Output of a DFT surrogate for possibly hypothetical materials (not calculations).

| Formula | Symmetry | System | Functional | Migration barrier [eV] |
|---|---|---|---|---|
| CdSbAs | C2, monoclinic | V_As migration, path: the easiest | ML-HSE06 on a learned potential's paths | 1.09 |
| CdGa2SnAs4 | I-42m | Cd migration by the vacancy mechanism, charge: 2, path: the easiest | ML-HSE06 on a learned potential's paths | 1.85 |
| SrBiO(AsO3) | Pnma, orthorhombic | Sr_i diffusion, ion charge: 2, path: the easiest | ML-r²SCAN on a learned potential's paths | 0.57 |
| GaBiN2 | Pmc21, orthorhombic | V_N migration, ion charge: -3, path: the easiest | ML-r²SCAN on a learned potential's paths | 1.27 |
| Y3CS | C2, monoclinic | S_i diffusion, path: the easiest | ML-r²SCAN on a learned potential's paths | 1.60 |
| In2TaO5 | Pc | O migration by the vacancy mechanism, charge: -2, path: the easiest | ML-r²SCAN+rVV10 on a learned potential's paths | 0.76 |
| W3N2 | P21/c, monoclinic | N_i diffusion, path: the easiest | ML-r²SCAN on a learned potential's paths | 2.02 |
| Sr2Ni7GaP3 | I-4m2, tetragonal | Sr_i diffusion, path: the easiest | ML-r²SCAN on a learned potential's paths | 0.73 |
| Ni3Zn | Pm-3n, cubic | V_Ni migration, path: the easiest | ML-r²SCAN on a learned potential's paths | 0.99 |
| Ga4SbP3Se8S8 | P222, orthorhombic | V_Ga migration, ion charge: 2, path: the easiest | ML-HSE06 on a learned potential's paths | 0.98 |
| CaTe | R3m | Ca migration by the vacancy mechanism, charge: 2, path: the easiest | ML-r²SCAN+rVV10 on a learned potential's paths | 1.23 |
| Y12Al5Fe4Ge7 | P4/m, tetragonal | V_Y migration, path: the easiest | ML-r²SCAN on a learned potential's paths | 1.28 |
| SrTa12Nb4Hg3O42 | C2/c, monoclinic | Hg_i diffusion, ion charge: 1, path: the easiest | ML-r²SCAN on a learned potential's paths | 1.04 |
| Ga7InAs8 | F-43m, cubic | In_i diffusion, ion charge: 3, path: the easiest | ML-HSE06 on a learned potential's paths | 0.83 |
| MnRh3 | Pm-3m, cubic | V_Rh migration, path: the easiest | ML-r²SCAN on a learned potential's paths | 1.50 |
| MgSnAs2 | I-42d | Mg migration by the vacancy mechanism, charge: 2, path: the easiest | ML-r²SCAN on a learned potential's paths | 1.02 |
| YAl10Co3Au | Pnma, orthorhombic | Al_i diffusion, path: the easiest | ML-r²SCAN on a learned potential's paths | 0.67 |
| SrBa4O8 | R-3m | Sr migration by the vacancy mechanism, charge: 2, path: the easiest | ML-r²SCAN+U on a learned potential's paths | 1.61 |
| Y2ZrO2 | P1, triclinic | V_O migration, path: the easiest | ML-r²SCAN on a learned potential's paths | 2.03 |
| Mn4P6N12S | I-43m, cubic | P_i diffusion, ion charge: 3, path: the easiest | ML-HSE06 on a learned potential's paths | 1.67 |
| Ba5Zn6Sn2Ge8O31 | Pc, monoclinic | V_Ba migration, ion charge: 2, path: the easiest | ML-r²SCAN on a learned potential's paths | 1.61 |
| MgMnSnMoF10 | P-1, triclinic | V_Mg migration, ion charge: 1, path: the easiest | ML-r²SCAN+U on a learned potential's paths | 1.62 |
| Ca7MnO8 | P63/m | Ca migration by the vacancy mechanism, charge: 2, path: the easiest | ML-HSE06 on a learned potential's paths | 1.29 |
| NbB18SN13O9 | C2/m | S migration by the vacancy mechanism, charge: -2, path: the easiest | ML-r²SCAN on a learned potential's paths | 2.59 |
| Sc3TeCl7 | P3m1, trigonal | V_Sc migration, ion charge: 1, path: the easiest | ML-r²SCAN+rVV10 on a learned potential's paths | 1.21 |
| Ag2ZnSiS4 | Pmn21 | Ag migration by the vacancy mechanism, charge: 1, path: the easiest | ML-HSE06 on a learned potential's paths | 0.49 |
| K2SrNb6F18 | C2, monoclinic | Sr_i diffusion, ion charge: 2, path: the easiest | ML-HSE06 on a learned potential's paths | 1.19 |
| Mg3TaV2O10 | P213, cubic | v_V migration, ion charge: 3, path: the easiest | ML-HSE06 on a learned potential's paths | 2.36 |
| Sc3GaO6 | C2/c | O migration by the vacancy mechanism, charge: -2, path: the easiest | ML-HSE06 on a learned potential's paths | 0.84 |
| CaAlAu | Pnma | Au migration by the interstitial mechanism, path: the easiest | ML-r²SCAN on a learned potential's paths | 0.66 |
| GeS | Pnma | S migration by the vacancy mechanism, charge: -2, path: the easiest | ML-r²SCAN+rVV10 on a learned potential's paths | 0.72 |
| Ca2Ta2O7 | Fd-3m, cubic | V_Ca migration, ion charge: 2, path: the easiest | ML-r²SCAN on a learned potential's paths | 2.10 |